Estimates from a network trained on simulations (not first-principles results).

[ML-r2SCAN] monoclinic ZnCdK₄Ge₂ (space group C2/m, No. 12), neutral vacant Zn site, Zn-rich: E_form = 1.05 eV
[ML-r2SCAN] tetragonal Pd₃Cr (space group I4/mmm, No. 139), neutral vacant Pd site, Pd-rich: E_form = 1.47 eV
[ML-r2SCAN] orthorhombic Sn₄PdSr₂₃O₃₂ (space group Cmmm, No. 65), neutral vacant O site, O-rich: E_form = 4.03 eV
[ML-r2SCAN] rhombohedral PdSrO₃ (space group R3̄c, No. 167), neutral vacant O site, O-rich: E_form = 1.37 eV
[ML-r2SCAN] rhombohedral ordered CuSe₀.₇₅Te₀.₂₅ (space group R3m, No. 160), neutral vacant Te site, Te-rich: E_form = 0.95 eV
[ML-r2SCAN] orthorhombic Sr₂HgS₃ (space group Fdd2, No. 43), neutral vacant Hg site, Hg-rich: E_form = 2.54 eV
[ML-r2SCAN] monoclinic TiScLi₂N₃ (space group P2₁/c, No. 14), neutral vacant N site, N-rich: E_form = 3.80 eV
[ML-r2SCAN] orthorhombic Ga₃Au₈Ba₃ (space group Pnnm, No. 58), neutral vacant Ba site, Ba-rich: E_form = 3.05 eV